Neural-network predictions

When a-S-Sn-Se (42 at.% Sn and 14 at.% Se, balance S) is calculated with ML-r2SCAN+rVV10 (remark: a learned potential made the glass), the mean coordination number ⟨r⟩ is 2.9.